Rough figures, taken from calculations and perturbed at random.

We consider Im-3m W(110) on F-43m ScPtSb(110) (remark: this method failed a lab check: a barrier's change between two metals on one substrate), for which the approximate r2SCAN+rVV10 with HSE06 band edges electron barrier is 0.68 eV.
Approximate r2SCAN puts the transition level above valence band (0/-1) for the P–Ag complex (P_Te–Ag_Cd) in cadmium telluride (remark: the host may rearrange around Ag_Cd–P_Te(0)) at about 0.44 eV.
Checked the approximate HSE06 binding energy (positive if they attract) (between neutral defects) for the H–vacancy complex (Hᵢ–Vac_S) in zinc blende ZnS (F-43m) and got about 1.89 eV.
Result for substitutional O on the As site at the AlAs/GaAs(001) interface (sheet concentration of 1.56×10¹⁴ atoms/cm²) (remark: a nearly equal site gives another shift), approximate r2SCAN level, segregation energy (from the interior of GaAs): -1.01 eV.
The entry for GaAs/GaAs0.4375P0.5625 on GaAs(001) records the approximate HSE06+SOC hole barrier from the first layer into the second as about 0.1 eV.
The approximate HSE06 result for the binding energy (positive if they attract) (between neutral defects) of the In–C complex (In_Si–C_Si) in silicon is about 0.57 eV.
Our approximate r2SCAN with HSE06 band edges estimate of the electron barrier for the TaIr/6H-SiC(000-1) interface (remark: this method failed its lab check) is 0.39 eV.
For reference, the approximate r2SCAN+rVV10 with HSE06 band edges electron barrier from the lower sheet into the upper for a vertical phosphorene/GeI₂ heterostructure of monolayers is -0.71 eV.
The approximate HSE06+SOC value of the electron barrier from the first layer into the second for the interface of In₀.₃₇₅Al₀.₂₅Ga₀.₃₇₅N with InAlN (In content 31.25%), (0001) orientation, at the in-plane lattice constant of In₀.₂₅Ga₀.₇₅N is about 0.60 eV.
Density functional theory with approximate HSE06 puts the partition energy (inside Al0.5Ga0.5As less inside GaAs) for Bi in place of As at the interface of Al0.5Ga0.5As on GaAs(001) (1.56×10¹⁴ per cm²) at 0.26 eV.
Entry for the Ti–C complex (Ti_Zr–C_O) in monoclinic zirconium dioxide: approximate HSE06 metastable transition level below conduction band (+1/0) = 1.9 eV.
Density functional theory with approximate HSE06 puts the segregation energy (from the interior of GaAs) for Ga- or In-site Ge at the In₀.₂₅Ga₀.₇₅As-on-GaAs(001) interface (sheet concentration of 1.56×10¹⁴ atoms/cm²) at about -0.04 eV.
Applied to Al on Y's site next to Ge on Y's site in cubic Y2O3 (Ia-3), approximate HSE06 gives the binding energy (positive if they attract) (between neutral defects) as about 0.81 eV.
As for diffusion of the Cl_O-Vac_O complex in hexagonal lanthana (charge state +1) (remark: If the spin changes on the way, to 2 unpaired electrons, the barrier in r2SCAN could be as low as 2.40 eV; If the spin changes on the way, to 2 unpaired electrons, the barrier in HSE06 could be as low as 2.57 eV), the migration barrier (within the (0 0 1) plane) with approximate HSE06 comes out at about 2.6 eV.
The approximate r2SCAN (Ansatz, unrelaxed) result for the segregation energy from the bulk of the B-for-Si substitution in layer 2 of a-Ti₀.₃₃Si₀.₆₇/Si interface sample 1 (site 4, NN: 1 Ti + 4 Si) is -0.62 eV.
The approximate r2SCAN number for the segregation energy (from the interior of Si) of the Si₀.₅Ge₀.₅/Si(111) heterostructure with an interfacial Ge or Si atom replaced by Mg (sheet concentration of 1.95×10¹⁴ atoms/cm²) (remark: the alloy is an ordered stand-in) is -0.5 eV.
The valence offset (film less substrate) for NaO(10-10) [P-62m] on LiZnN(110) [F-43m], according to approximate r2SCAN+rVV10 with HSE06 band edges, is about -1.9 eV.
